Estimates, from a fitted model

Columns: ML-estimated fundamental band gap [electronvolts]; ML-estimated polycrystalline shear modulus [gigapascals]; ML-estimated Knoop hardness [gigapascals]; ML-estimated heat of formation [eV/atom]
Zn0.89Cd0.11Te | 2.2 21.9 1.16 -0.59
Sn0.97Si0.03Se2 | 1.2 18.3 1.53 -0.42
Pb0.92Sr0.08S | 0.77 28.9 0.78 -0.63
Ti4S2.8O4.2 | 0.69 58 5.4 -2.54
Mg0.2Ca0.8I2 | 5.4 8.3 0.75 -1.72
Pr0.93Nd1.07O3 | 4.5 59 6.8 -3.73
LiTb0.4Dy0.6Se2 | 2.6 27.6 2.05 -1.89
LiCu3Ti0.97Cr0.03Se4 | 1.8 19.9 2.92 -0.76
Ge0.1Sn0.9Se | 0.8 17.4 0.83 -0.43
Bi1.3Ru0.7SO10Te2 | 2.1 25.3 3.72 -1.30
Ba1.5Mg0.5AlAgSe4 | 2.5 19.9 2.17 -1.47
SrLu2Se4 | 2.3 29.4 2.61 -2.13
Sr3Zr2Se7 | 1.0 27.8 2.22 -1.90
Ga2O5 | 4.1 55 8.0 -1.46
Rb0.2Tl0.8NdS2 | 2.2 23.5 1.89 -1.73
MnPS2.28Te0.72 | 2.5 16.9 1.94 -0.58